Surrogate-model predictions

ML-r2SCAN+rVV10 predicts that R-3m Ti5Al2C3(0001)/Pm-3m thorium monotelluride (110) has a work of separation W_sep of 2.6 J m-2. ML-r2SCAN+rVV10 predicts that Pnma Ir3Si4(100)/P4/nmm zirconium silicon selenide (001) has a work of separation W_sep of 0.86 J m-2. ML-r2SCAN+rVV10 gives F-43m boron phosphide (110)/Pnnm calcium bromide (010) a work of separation W_sep of 0.53 J m-2. ML-r2SCAN+rVV10 predicts that Cmcm CaTi2O4(001) on I4/mcm Zr2Si(001) has a work of separation W_sep of 2.55 J m-2. ML-r2SCAN+rVV10 gives Pm-3m Ti3AlN(110)/Pnnm iron diarsenide (101) (remark: this method failed a lab check: work of separation) a work of separation W_sep of 3.81 J m-2. ML-r2SCAN+rVV10 gives P63/mmc Pt2Si3(10-10)/Pm-3m cobalt aluminide (100) a work of separation W_sep of 4.93 J m-2. ML-r2SCAN+rVV10 predicts that P42/mnm manganese(II) fluoride (100)/F-43m copper(I) chloride (110) has a work of separation W_sep of 0.28 J m-2. ML-r2SCAN+rVV10 predicts that C2/m In2Ge2O7(110) on R-3m Ba2NF(01-12) has a work of separation W_sep of 1.04 J m-2. ML-r2SCAN+rVV10 predicts that I-42d magnesium silicon arsenide (101)/F-43m TiPtGe(110) has a work of separation W_sep of 2.1 J m-2. ML-r2SCAN+rVV10 predicts that P6/mmm ThIr5(0001)/P42/mnm CoGa3(111) has a work of separation W_sep of 4.23 J m-2. ML-r2SCAN+rVV10 predicts that P63mc beryllium oxide (11-20)/R-3c tellurium trioxide (10-11) has a work of separation W_sep of 1.14 J m-2. ML-r2SCAN+rVV10 gives P4/mmm NbRu(111)/P63/mmc rhodium monotelluride (10-10) a work of separation W_sep of 2.75 J m-2. ML-r2SCAN+rVV10 gives F-43m YNiBi(110)/I4/mmm strontium orthotitanate (001) a work of separation W_sep of 0.99 J m-2. ML-r2SCAN+rVV10 predicts that Fd-3m NdPt2(110)/Ia-3 gadolinium oxide (110) (remark: this method failed a lab check: work of separation) has a work of separation W_sep of 1.95 J m-2. ML-r2SCAN+rVV10 gives Pm-3m ZrRu(100)/P-3m1 nickel ditelluride (0001) a work of separation W_sep of 2.78 J m-2. ML-r2SCAN+rVV10 gives I41/amd Mg2NF(001)/P4/nmm BaHfN2(001) a work of separation W_sep of 1.56 J m-2. ML-r2SCAN+rVV10 gives I4/mcm Cr5B3(001)/R-3m sodium azide (01-12) (remark: this method failed a lab check: work of separation) a work of separation W_sep of 1.07 J m-2. ML-r2SCAN+rVV10 gives P-4m2 AlInP2(001) [zincblende (100)]/P4/nmm PrSF(001) a work of separation W_sep of 0.93 J m-2. ML-r2SCAN+rVV10 predicts that P-3m1 magnesium antimonide (10-11)/C2/c lanthanum niobate (22-1) has a work of separation W_sep of 0.98 J m-2. ML-r2SCAN+rVV10 predicts that Cmcm tin selenide (111)/R-3m Bi2Te2S(0001) has a work of separation W_sep of 0.28 J m-2. ML-r2SCAN+rVV10 predicts that Pm-3m TaIr3(100) on Pm-3m SrZrO3(100) (remark: this method failed a lab check: work of separation) has a work of separation W_sep of 2.17 J m-2. ML-r2SCAN+rVV10 gives Fm-3m platinum(110)/P41212 tellurium dioxide (110) (remark: this method failed a lab check: work of separation) a work of separation W_sep of 1.3 J m-2. ML-r2SCAN+rVV10 gives P42/mnm dititanium nitride (111)/Pbcn dimolybdenum carbide (010) a work of separation W_sep of 4.61 J m-2. ML-r2SCAN+rVV10 gives P4/mmm SrNb4O6(001)/I4/mmm Sr4P2O(001) (remark: this method failed a lab check: work of separation) a work of separation W_sep of 1.56 J m-2.